monoclinic In2PdMg2 (C2/m, No. 12) by ML-r2SCAN => interband part of Im ε(ω) at a photon energy of 1 eV 37.7
tetragonal NiLaS2 (P4/nmm, No. 129) by ML-r2SCAN => Fermi-surface rms average of v_F 2.95 ×10⁵ m/s
SnSe2(0001) [P-3m1]/Al2O3(100) [C2/m] interface by ML-r2SCAN+rVV10 => shortest interatomic distance across the interface 3.21 Å
Cs2AuI5 (Cm) by ML-HSE06 => estimated smallest direct gap 1.12 eV
rhombohedral CaBeCsF4 (R3m, No. 160) by ML-r2SCAN+rVV10 shifted to the HSE06 gap => refractive index at a wavelength of 589 nm 1.57
monoclinic C12H6Br4O4Se (C2/c, No. 15) by ML-r2SCAN+rVV10 shifted to the HSE06 gap => static index of refraction (electronic only) 1.94
CuTiTa2O8 (P2) by ML-r2SCAN => absolute value of the hydrostatic piezoelectric modulus d_h 2.44 pC/N
MgInAs (P42/mnm) by ML-r2SCAN => ZPE 26.0 meV per atom
monoclinic MoY2ClO5F (P2_1, No. 4) by ML-r2SCAN+rVV10 => bandgap calculated with spin–orbit coupling (SOC) 3.22 eV
Cmcm ZrSi2(001) on Immm Rb2PtS2(011) by ML-r2SCAN+rVV10 => interfacial dipole shift 2.33 eV
I41/amd Sn(100) on P42/mnm MnO2(100) by ML-r2SCAN+rVV10 with HSE06 band edges (remark: this method failed a lab check) => E_F − E_v at the interface 1.43 eV
tetragonal SnMgCu2S4 (I-42m, No. 121), T = 300 K by ML-r2SCAN+rVV10 => κ_L along c 5.4 W/m-K
tetragonal SnCd2Se4 (I-4, No. 82) by ML-r2SCAN+rVV10 => electron mass m* in the basal (ab) plane 0.140 m_e
triclinic FeAsPO6 (P1, No. 1) by ML-r2SCAN+U => maximum local magnetic moment 3.50 μB
orthorhombic Zn4ZrPtSr (Pmmn, No. 59) by ML-r2SCAN => total DOS at the Fermi energy 0.510 per eV per atom
monoclinic GaAgNa2 (P2_1/m, No. 11) by ML-r2SCAN => product of resistivity and electron mean free path along the least favourable axis 45.9 ×10⁻¹⁶ Ω m²